compound; symmetry; case; functional; remark; result
interface between a-Ca₀.₆Hf₀.₄O₁.₄ and Si; -; -; ML-r²SCAN with hybrid band edges; "a learned potential made the glass; this method failed a lab check"; conduction band offset of Ca₀.₆Hf₀.₄O₁.₄ with respect to Si 1.52 eV
Hf2CuGe; P21/m; Ge and Cu on each other's sites, charge: 0; ML-r2SCAN; -; formation energy of a pair of neighbouring anti-site defects 0.76 eV
tetragonal AgInS₂(110)/cubic Si(110); -; -; ML-r²SCAN+rVV10; this method failed a lab check; work of separation 1.91 J m⁻²
ZnSe0.0625Te0.9375/Hg0.4375Mg0.5625Se on ZnTe(001); -; -; ML-HSE06 + spin-orbit coupling; this method failed a lab check; conduction band offset of Hg₀.₄₃₇₅Mg₀.₅₆₂₅Se with respect to ZnSe₀.₀₆₂₅Te₀.₉₃₇₅ -1.21 eV
YOF(0001) covered by NiAl(110); -; -; ML-r²SCAN+rVV10; this method failed a lab check; work of separation 0.42 J m⁻²
La₃Rh₂Cd₃; P6̄2m; (213̄1) surface plane; an ML model of the study of adsorption in HSE06+D4 (starting from r²SCAN's structures); -; HSE06-D4 adsorption energy of CO -1.87 eV
thulium cobaltite; Pnma; -; ML-r²SCAN+rVV10; -; rigidity modulus 119 GPa
Tb₂HfSe₅; Pnma; -; ML-r2SCAN; -; valence-band hole effective mass 0.55 mₑ